Machine-learning estimates, not calculations

formula & system & functional & pair binding energy (B_Al(0) + Cl_i(+1) → B_Al–Cl_i(+1)) [eV] \\
\hline
wurtzite AlN & B occupying one Al site as a nearest neighbour of the Cl_i defect & surrogate HSE06 & 1.33 \\